Surrogate-model predictions for possibly hypothetical materials (not calculations):

Q: What does an ML model of a dielectric-dependent hybrid+SOC give for a Ba0.5Pb0.5Hf0.75Sn0.25O3/Ba0.5Sr0.5HfO3 heterostructure, (001) orientation, at the in-plane lattice constant of BaSn0.5Ge0.5O3 (remark: this method failed a lab check)?
A: The conduction band offset ΔE_c (positive if lower in Ba0.5Pb0.5Hf0.75Sn0.25O3) is 0.92 eV.

Task: estimate the ML-r²SCAN+rVV10 result for Fr2Cs4Th3I6Br12 [Cm, no. 8].
Answer: average electron effective mass 13.3 m_0